Predictions of a model fitted to DFT for known or invented materials (not simulated directly).

| Compound | Theory | Remark | Work of adhesion (limited to the metal's work of cohesion) [J m⁻²] |
|---|---|---|---|
| Cu (001) bonded to ruthenium diboride-type OsB₂ (110) | ML-r2SCAN+rVV10 | this method failed a lab check | 3.63 |
| Co(0001) on YB-ended YB2(11−21) (aluminium diboride structure) | ML-r2SCAN+rVV10 | this method failed a lab check | 3.59 |
| CoAl (110) bonded to bixbyite-type Sc₂O₃ (110) | ML-r2SCAN+rVV10 | this method failed a lab check | 1.24 |
| Pd (111) bonded to C40-type VSi₂ (112̄1) | ML-r2SCAN+rVV10 | this method failed a lab check | 3.86 |